We used a machine-learned model to estimate what the named method would give for every value below; these are not calculations or measurements. Some random noise has been added.

The ML-HSE06 value of the overall binding energy for a dopant-vacancy complex of composition SeTe2V in silicon (remark: all defects neutral) is about 8.3 eV.
Modelling Pt occupying one Si site immediately neighbouring Zn at an interstitial site in SiGe, ordered as zinc blende (the real alloy is random) with ML-HSE06, one finds that the pair binding energy (energy of the isolated neutral defects minus that of the neutral pair) is 1.5 eV.
As for an extra Au atom between lattice sites added to a single Ge4V defect in silicon, the neutral-interstitial binding energy with ML-HSE06 comes out at about 5.10 eV.
For W at a site normally held by Ge and W substituting for Ge in adjacent positions in the SiGe, ordered as zinc blende (the real alloy is random) lattice (remark: all defects neutral), we find the ML-HSE06 pairwise binding energy to be 0.7 eV.
Next is one Mn atom in an interstitial position and Sb substituting for Si in adjacent positions in the Si (Fd-3m) lattice, where ML-HSE06 puts the binding energy (drop in energy from two distant neutral defects to one neutral pair) at 0.59 eV.
Going by ML-HSE06, the pairwise binding energy for the nearest-neighbour configuration of Li occupying one Si site and Cr occupying one Si site in silicon (remark: all defects neutral) should be 2.1 eV.
At the ML-HSE06 level, the neutral-pair binding energy for one Ru atom in place of a host Si atom in the first coordination shell of Re on the Si sublattice in silicon is 0.9 eV.
The overall cluster binding energy (all species neutral, positive when more stable than the fully separated parts) that ML-HSE06 assigns to the AlInV cluster in germanium is about 1.4 eV.
The short answer is that the ML-HSE06 incremental interstitial binding energy for silicon containing the Na_i defect attached to a vacancy decorated with three Ga on adjacent substitutional sites (remark: all defects neutral) is 2.2 eV.
This section concerns vanadium at an interstitial site added to a vacancy whose nearest neighbours include four C in Si (Fd-3m) (remark: all defects neutral), whose interstitial trapping energy in ML-HSE06 is about 2.5 eV.
This section concerns a single Fe interstitial with the Cd_Ge substitutional defect as its nearest neighbour in Ge, whose binding energy (energy released when two neutral defects form a neutral pair) in ML-HSE06 is 1.22 eV.
The value we adopt for the ML-HSE06 pair binding energy (energy of the isolated neutral defects minus that of the neutral pair) of SiGe containing one Co atom in place of a host Si atom and Li substituting for Si as nearest neighbours is about 0.8 eV.
Result for the complex formed when interstitial Pt joins the GeV complex in Si (Fd-3m), ML-HSE06 level, attachment energy (one extra neutral interstitial joining a neutral cluster, positive if bound): 4.97 eV.
For germanium with one Na atom in an interstitial position sitting right next to Pt occupying one Ge site, the ML-HSE06 neutral binding energy (referenced to the two isolated neutral defects, positive if pairing is favoured) is 1.30 eV.
Going by ML-HSE06, the interstitial binding energy (relative to the existing neutral cluster and a distant neutral interstitial, positive if bound) for Mo at an interstitial site bound to a monovacancy with one S substituted in its first shell in silicon should be 2.78 eV.
Entry for a vacancy whose nearest neighbours include one Zn in Si with an interstitial Ta atom attached (remark: all defects neutral): ML-HSE06 interstitial trapping energy = 2.93 eV.
Modelling the first-neighbour pair formed by Hf at a site normally held by Ge and one Fe atom in an interstitial position in Ge with ML-HSE06, one finds that the complex binding energy (sum of the two neutral formation energies minus that of the neutral pair) is about 1.3 eV.
For an extra Ni atom between lattice sites added to a dopant-vacancy complex of composition Mg4V in Si, the ML-HSE06 capture energy (drop in energy on adding one neutral interstitial to the neutral cluster) is about 1.6 eV.
